A fitted model's guesses for possibly hypothetical materials (not simulated directly)

At the ML-r2SCAN+U level, the (110) surface of Mn4SiO10 in P42/m (from the bulk band edges) shows an ionization energy of 7.87 eV.

According to ML-r²SCAN, K2CuP4O12 in P21/c (at 300 K) has an isotopically pure lattice thermal conductivity of 0.84 W/(m K).

According to ML-HSE06+SOC, the GaAs0.4375P0.5Sb0.0625/GaAs0.4375P0.5625 heterojunction, (001) orientation, at the in-plane lattice constant of GaP (remark: this method failed a lab check) has a hole barrier from the first layer into the second of 0.21 eV.

At the ML-r2SCAN with HSE06 band edges level, oxygen on the phosphorus site in Sr3(BO3)P in P63/mmc, no. 194 (remark: further charges may be stable) shows a transition level above valence band (+1/0) of 1.71 eV.